Machine-learning estimates, not calculations

Ca on B's site next to interstitial O in BN (space group F-43m) was studied in ML-estimated hybrid DFT (HSE06), where its pair binding energy for (Ca_B–O_i) (q = 0) formed from Ca_B (q = 0) + O_i (q = 0) (positive if bound) equals 1.38 eV.
Sb at the In position next to As at the In position (Sb_In–As_In) in indium phosphide was studied in estimated hybrid DFT (HSE06) (remark: shallow levels aren't counted), where its transition level ε(2+/1+) measured from the VBM equals 0.93 eV.
Within ML-hybrid DFT (HSE06), Ta at the Mo position next to Ga at the Mo position (Ta_Mo–Ga_Mo) in 2H-molybdenum disulfide (space group P6_3/mmc) is found to have a pair binding energy for (Ga_Mo–Ta_Mo) (q = -1) formed from Ga_Mo (q = 0) + Ta_Mo (q = -1) (positive if bound) of 0.1 eV.
Ag migration by the vacancy mechanism in ZnSe (space group F-43m) (zinc-blende, on Zn's site, paired with a vacancy of Zn, charge -1) was studied in ML-predicted DFT (r2SCAN), where its migration barrier equals 1.51 eV.
Diffusion of the Cu_Si-V_Si complex in 3C-silicon carbide (q = -2) was studied in ML-estimated hybrid DFT (HSE06), where its migration barrier equals 3.7 eV.
Within estimated hybrid DFT (HSE06), Ta at the Si position next to Na at the Si position (Ta_Si–Na_Si) in β-silicon nitride (space group P6_3/m) is found to have a pair binding energy for (Na_Si–Ta_Si) (q = -1) formed from Na_Si (q = -2) + Ta_Si (q = +1) (positive if bound) of 1.64 eV.
Within ML-estimated hybrid DFT (HSE06), Mg at the Ga position next to Mg at the Ga position (Mg_Ga–Mg_Ga) in gallium antimonide is found to have a pair binding energy for (Mg_Ga–Mg_Ga) (q = -2) formed from Mg_Ga (q = -1) + Mg_Ga (q = -1) (positive if bound) of -0.24 eV.
Ge at the Ga position next to C at the Ga position (Ge_Ga–C_Ga) in β-gallium oxide was studied in estimated hybrid DFT (HSE06), where its pair binding energy for neutral pair from neutral constituents (positive if bound) equals 0.46 eV.